Calculated results with some random noise added

{"formula": "monoclinic HfO2", "sg": "P21/c", "case": "V_O defect paired with the O vacancy at nearest-neighbour distance", "xc": "approximate HSE06", "remark": "at or just beyond a band edge in HSE06", "transition level above valence band (-3/-4) [eV]": 6.27}